Estimated by a model fitted to DFT

Calculations on As migration by the interstitial mechanism in Ga2O3 in C2/m (β-phase, charge -1) with ML-estimated r2SCAN yield a migration barrier of 0.71 eV.
Calculations on the nickel–vacancy pair moving on the aluminum sublattice in Al2O3 in C2/m (θ-phase, q = -2) with ML-estimated r2SCAN yield a migration barrier of 2.77 eV.